## La4GeTeS2 (space group P2/m)
ML-r2SCAN+rVV10 results
atomisation energy per atom including spin-orbit effects: 5.6 eV atom⁻¹

## Rb2CrInAgCl7 (space group P2_1/c)
ML-r2SCAN+rVV10 results
atomisation energy per atom including spin-orbit effects: 3.3 eV atom⁻¹

## Ti5In2As2 (space group Cmce)
ML-DFT (r2SCAN) results
atomisation energy per atom including spin-orbit effects: 4.4 eV atom⁻¹

## La10Ge2Te3P3 (space group P-3m1)
ML-r2SCAN+rVV10 results
atomisation energy per atom including spin-orbit effects: 5.2 eV atom⁻¹

## Ag2Pt4PdAs3 (space group P-4m2)
ML-DFT (r2SCAN) results
atomisation energy per atom including spin-orbit effects: 4.1 eV atom⁻¹

## CsGaTl (space group P2_1/c)
ML-DFT (r2SCAN) results
atomisation energy per atom including spin-orbit effects: 1.9 eV atom⁻¹

## CaNiCrGa (space group C2/m)
ML-DFT (r2SCAN) results
atomisation energy per atom including spin-orbit effects: 3.5 eV atom⁻¹

## Hf2NiSi (space group Fm-3m)
ML-DFT (r2SCAN) results
atomisation energy per atom including spin-orbit effects: 5.9 eV atom⁻¹